crystal; symmetry; method; spin polarization of the current [%]
Sc2Mg2Cu2AuZn; P-4m2; ML-r²SCAN; 1
MgNbRu4; F-43m; ML-r²SCAN; 1
Mn2PdPt4Ir; P4mm; ML-r²SCAN; 10
BaCo2Ga3; P6/mmm; ML-r²SCAN; 36
Nb2Co21As6; Fm-3m; ML-r²SCAN; 57
Al3Ga2Fe6B3; C2/m; ML-r²SCAN; 20
CeAl2Cr4Ni18Ir2; C2; ML-r²SCAN; 6
CrPd5Ni2; Cmmm; ML-r²SCAN; 10
Ni6CrGe; Fm-3m; ML-r²SCAN; 18
Fe3Ir2Pt2; P-6m2; ML-r²SCAN; 22
LiNi4InSe8; F-43m; ML-r²SCAN; 98
Y7Mg3Zn12Ru2; P2/m; ML-r²SCAN; 5
Y3MoN3; Cmcm; ML-r²SCAN; 0
NbMnCoIr; Pmmm; ML-r²SCAN; 22
Sr6Sc10In2Ni5; Fm-3m; ML-r²SCAN; 0
SrMn5Si3; Cmcm; ML-r²SCAN; 17